crystal  space group  case  theory  remark  result
silicon aluminum lanthanum oxynitride glass (Si0.63Al0.28La0.09O1.483N0.222)  -  -  ML-HSE06  a learned potential made the glass  predicted gap with tail states 4.80 eV
Fm-3m NaBr(100) on P-4m2 Ga2AsP(100) [zincblende (110)]  -  -  ML-r2SCAN+rVV10 with HSE06 band edges  -  valence offset (film less substrate) -2.37 eV
LiCl(100) deposited on AgTcO4(101)  -  -  ML-r2SCAN+rVV10  this method failed a lab check  work of separation 0.45 J/m²
single-layer phosphorene supported on Co(0001)  -  -  ML-r2SCAN+rVV10  -  unrelaxed work of separation 3.27 J/m²
Dy2Se3(100)  Pnma, orthorhombic  -  ML-r2SCAN  4f levels left out  ionization potential 6.04 eV
NaGe2N3  Cmc21  -  ML-HSE06  -  electronic permittivity 4.42
ScCu/GaAs(001) metal-semiconductor junction  -  -  ML-r2SCAN with HSE06 band edges  this method failed a lab check  electron barrier 0.30 eV
Hf  P63/mmc, hexagonal  isolated Al solute atom  ML-r2SCAN  -  heat of solution from its element -0.63 eV
LiV2SO  Cmcm, orthorhombic  -  ML-HSE06  -  predicted band gap 0.18 eV
Hf3NbIr5Se8S8  R3m, rhombohedral  -  ML-r2SCAN+rVV10  -  bulk modulus 58 GPa
Ru(0001) deposited on InAs(110)  -  -  ML-r2SCAN+rVV10 with HSE06 band edges  this method failed a lab check  electron barrier -0.61 eV
Tm3Zn11  Immm  (101) surface  ML-r2SCAN  -  work function 4.08 eV